All results below come from a machine-learned surrogate that estimates what the named method would give; none is a calculation or measurement. Some random noise has been added.

If ML-predicted r2SCAN is used for the Hf interstitial sitting between the WGe2 (MoSi2 type) film and the Si(111) surface (remark: an idealized interface), the resulting best-site segregation energy (interface minus semiconductor interior) is -1.86 eV.
ML-predicted r2SCAN puts the interfacial dopant segregation energy for Al on the Si sublattice at an interface site in the amorphous Al0.6Nd0.4O1.5/Si(001) stack (remark: an idealized interface; a learned potential made the glass) at -1.4 eV.
For a system consisting of a single Zn atom replacing Si at an interface site in the La/Si(001) stack (remark: an idealized interface), the ML-predicted r2SCAN segregation energy per dopant atom is -2.7 eV.
Modelling In occupying one Si site at the plane of contact between ZrGe and Si(111) (remark: an idealized interface) with ML-predicted r2SCAN, one finds that the solute segregation energy (energy with the dopant at its preferred interface site less that with it in the semiconductor) is about -1.3 eV.
ML-predicted r2SCAN segregation energy for the Cd (hcp)/Si(001) heterointerface hosting an extra Pt atom between lattice sites (remark: an idealized interface): -2.62 eV.
ML-predicted r2SCAN predicts the dopant segregation energy for vanadium at an interstitial site at the interface of Si(111) with an overlayer of Zr5Ge3 (remark: an idealized interface) to be -2.5 eV.
